A fitted model's guesses for possibly hypothetical materials (not simulated directly).

PrTaO4 [P21/c] by ML-r²SCAN => static dielectric constant 43.4
amorphous Ag28Ga4Te48S20 by ML-r2SCAN+rVV10 (remark: a learned potential made the glass) => mass density 6.24 g/cm3
cubic Na3OCl(100) on cubic Cu(111), fit 2 by ML-r2SCAN+rVV10 (remark: this method failed a lab check) => ideal work of separation 1.34 J/m^2
Er10Mg48Nb6Rh3I3 [C2] by ML-r²SCAN => plasma energy ħω_p 1.88 eV
K3BS3O12 [P-1], B vacancy by ML-HSE (remark: further charges may be stable) => donor level (+/0) above E_v 1.53 eV
Ca(111)–rock salt-type LiF(110) interface by ML-r2SCAN+rVV10 (remark: this method failed a lab check) => ideal work of separation 0.52 J/m^2
Sr2NiGe(001) surface [Amm2] by ML-r²SCAN => energy of fluorine adsorption with the regularized-restored SCAN (r²SCAN) functional -2.89 eV
RuSb2 [P21/c], Ge on Sb's site, in the growth that favours it most by ML-r2SCAN with HSE06 band edges (remark: further charges may be stable) => E_form (E_F at midgap) 0.47 eV